Surrogate-model predictions

[surrogate r2SCAN+rVV10] tetragonal MoSi2(110)/rhombohedral RbTmS2(10-14) interface (remark: this method failed a lab check: work of separation): work of separation = 1.1 J/m²
[surrogate r2SCAN+rVV10] rhombohedral Mo3Te4(10-11)/cubic TaC(100) interface: work of separation = 1 J/m²
[surrogate r2SCAN+rVV10] cubic MgAu(110)/cubic Pb(111) interface: work of separation = 1.3 J/m²
[surrogate r2SCAN+rVV10] interface between Hf(0001) and YAlO3(010) (remark: this method failed a lab check: a work of adhesion's change between two substrates): work of separation = 3.2 J/m²
[surrogate r2SCAN+rVV10] Al(111) on NbB(010) (CrB structure) (remark: this method has passed no lab check, and failed one on pairs that react): work of separation = 3.5 J/m²
[surrogate r2SCAN+rVV10] P21212 Pd7Se4(010) on Pca21 HfO2(100) (remark: this method failed a lab check: work of separation): work of separation = 1 J/m²
[surrogate r2SCAN+rVV10] orthorhombic VB(010)/cubic SrTl(110) interface: work of separation = 2.3 J/m²
[surrogate r2SCAN+rVV10] cubic SmRh(100)/tetragonal Mo2N(101) interface: work of separation = 4.7 J/m²
[surrogate r2SCAN+rVV10] hexagonal GaN(0001)B/cubic Ge(111) interface: work of separation = 1.7 J/m²
[surrogate r2SCAN+rVV10] rhombohedral CaSnO3(0001)/tetragonal SnF4(001) interface: work of separation = 0.4 J/m²
[surrogate r2SCAN+rVV10] interface between Al(001) and CdF2(111) (remark: this method failed a lab check: a work of adhesion's change between two substrates): work of separation = 1 J/m²
[surrogate r2SCAN+rVV10] cubic RbF(100)/cubic ZnSe(100) interface: work of separation = 0.6 J/m²
[surrogate r2SCAN+rVV10] cubic ZrB12(110)/cubic Au(100) interface: work of separation = 2.8 J/m²
[surrogate r2SCAN+rVV10] P42/mnm MnO2(100) on Pnma GaO2H(100): work of separation = 1.9 J/m²
[surrogate r2SCAN+rVV10] tetragonal IrO2(110)/hexagonal YB2(10-11) interface: work of separation = 3.7 J/m²
[surrogate r2SCAN+rVV10] orthorhombic Bi2SiO5(100)/cubic SiGe(110) interface: work of separation = 2.1 J/m²
[surrogate r2SCAN+rVV10] cubic DyH2(110)/monoclinic TaON(100) interface (remark: this method failed a lab check: work of separation): work of separation = 1.7 J/m²
[surrogate r2SCAN+rVV10] hexagonal NbGe2(10-10)/cubic BAs(110) interface (remark: this method failed a lab check: work of separation): work of separation = 2.5 J/m²
[surrogate r2SCAN+rVV10] cubic Pb(100)/tetragonal Ta2Ni(110) interface: work of separation = 2.6 J/m²
[surrogate r2SCAN+rVV10] P4/mmm MnIr(110) on Fm-3m Tl2PtCl6(111) (remark: this method failed a lab check: work of separation): work of separation = 1.4 J/m²
[surrogate r2SCAN+rVV10] cubic LaRh2(110)/cubic ScNiBi(110) interface (remark: this method failed a lab check: work of separation): work of separation = 2.5 J/m²
[surrogate r2SCAN+rVV10] hexagonal SrPd5(0001)/cubic Au(111) interface: work of separation = 2.8 J/m²
[surrogate r2SCAN+rVV10] interface between NiAl(110) and B-terminated MgB2(10−14) (remark: this method has passed no lab check, and failed one on pairs that react): work of separation = 2.2 J/m²
[surrogate r2SCAN+rVV10] F-43m YPtSb(100) on I4/mmm OsAl2(101): work of separation = 2.8 J/m²
[surrogate r2SCAN+rVV10] cubic Cu(110)/tetragonal CuAlTe2(103) interface (remark: this method failed a lab check: work of separation): work of separation = 1.7 J/m²
[surrogate r2SCAN+rVV10] cubic TiC(100)/monoclinic MgWO4(010) interface (remark: this method failed a lab check: work of separation): work of separation = 0.6 J/m²
[surrogate r2SCAN+rVV10] Fm-3m TaC(100) on Cmcm CsCuO(110) (remark: this method failed a lab check: work of separation): work of separation = 0.5 J/m²
[surrogate r2SCAN+rVV10] orthorhombic Pd2B(101)/rhombohedral BaTiO3(11-20) interface (remark: this method failed a lab check: work of separation): work of separation = 1.1 J/m²
[surrogate r2SCAN+rVV10] tetragonal TaAs(001)/orthorhombic CaTiO3(100) interface (remark: this method failed a lab check: work of separation): work of separation = 1.6 J/m²
[surrogate r2SCAN+rVV10] C2/m Pt3Si(11-1) on I4/mcm Pt3Ge(211): work of separation = 3.2 J/m²
[surrogate r2SCAN+rVV10] interface between Sb(0001) and N-terminated Ti3AlN(111) (remark: this method has passed no lab check, and failed one on pairs that react): work of separation = 0.8 J/m²
[surrogate r2SCAN+rVV10] orthorhombic YGe(001)/tetragonal Cu2ZnSnS4(100) interface (remark: this method failed a lab check: work of separation): work of separation = 1.5 J/m²